Estimates, from a fitted model

neodymium dioxide [Fd-3m, #227] — ML-estimated lattice constant: 7.3 Å
Exercise 4. Use the fact that the ML-estimated lattice constant a of Cs2SnSi3O7.2Y1.8 [P63/m] is 7.7 Å.
fwiw the ML-estimated lattice constant a of CoRhF$_{6}$ [R-3, #148] is 5.38 angstroms